ML-r2SCAN+rVV10 with HSE06 band edges predicts that P-3m1 CaCd2As2(0001) on Fm-3m BaSe(100) has a valence band offset Ev(CaCd2As2) − Ev(BaSe) of 1.6 eV.

ML-r2SCAN+rVV10 with HSE06 band edges gives the cubic SrSe(100)/kesterite Cu2ZnGeTe4(001) heterointerface a valence band offset Ev(SrSe) − Ev(Cu2ZnGeTe4) of -1.1 eV.

ML-r2SCAN+rVV10 with HSE06 band edges predicts that the rhombohedral LaAlO3(01-12)/rhombohedral GeSb2Te4(0001) heterointerface has a valence band offset Ev(LaAlO3) − Ev(GeSb2Te4) of -2.0 eV.

ML-r2SCAN+rVV10 with HSE06 band edges gives R-3c Cr2O3(01-12) on Pbca HfO2(011) a valence band offset Ev(Cr2O3) − Ev(HfO2) of 0.8 eV.

ML-r2SCAN+rVV10 with HSE06 band edges predicts that the orthorhombic Ba2ZnSb2(010)/cubic RbH(110) heterointerface, coincidence cell 3 has a valence band offset Ev(Ba2ZnSb2) − Ev(RbH) of 2.6 eV.

ML-r2SCAN+rVV10 with HSE06 band edges predicts that F-43m ZnTe(110) on Cc Cu2SiS3(010), fit 2 has a valence band offset Ev(ZnTe) − Ev(Cu2SiS3) of 0.2 eV.

ML-r2SCAN+rVV10 with HSE06 band edges gives the rock-salt KH(100)/zinc-blende ZnTe(110) heterointerface a valence band offset Ev(KH) − Ev(ZnTe) of -0.5 eV.

ML-r2SCAN+rVV10 with HSE06 band edges predicts that the orthorhombic YF3(101)/cubic SrF2(110) heterointerface has a valence band offset Ev(YF3) − Ev(SrF2) of -0.7 eV.

ML-r2SCAN+rVV10 with HSE06 band edges gives P3121 GeO2(10-10) on P63mc ZnO(10-10) a valence band offset Ev(GeO2) − Ev(ZnO) of -1.6 eV.

ML-r2SCAN+rVV10 with HSE06 band edges gives P-3m1 Mg3Nb6O11(11-20) on C2/m Al2O3(100) a valence band offset Ev(Mg3Nb6O11) − Ev(Al2O3) of 3.9 eV.

ML-r2SCAN+rVV10 with HSE06 band edges predicts that the tetragonal BaTiO3(110)/1:2 ordered perovskite Ba3MgNb2O9(10-12) heterointerface has a valence band offset Ev(BaTiO3) − Ev(Ba3MgNb2O9) of 0.3 eV.

ML-r2SCAN+rVV10 with HSE06 band edges gives the hexagonal BeO(10-10)/rhombohedral Bi2Te3(0001) heterointerface a valence band offset Ev(BeO) − Ev(Bi2Te3) of -3.1 eV.

ML-r2SCAN+rVV10 with HSE06 band edges predicts that the cubic YNiBi(110)/hexagonal GaN(10-10) heterointerface has a valence band offset Ev(YNiBi) − Ev(GaN) of 2.3 eV.

ML-r2SCAN+rVV10 with HSE06 band edges predicts that the α-BiNbO4(010)/tetragonal KInTe2(211) heterointerface has a valence band offset Ev(BiNbO4) − Ev(KInTe2) of -1.9 eV.

ML-r2SCAN+rVV10 with HSE06 band edges predicts that the orthorhombic Ba2ZnSb2(010)/hexagonal Si3N4(0001) heterointerface has a valence band offset Ev(Ba2ZnSb2) − Ev(Si3N4) of 1.6 eV.

ML-r2SCAN+rVV10 with HSE06 band edges predicts that the trigonal SnS2(0001)/cubic Si(110) heterointerface, coincidence cell 4 has a valence band offset Ev(SnS2) − Ev(Si) of -0.9 eV.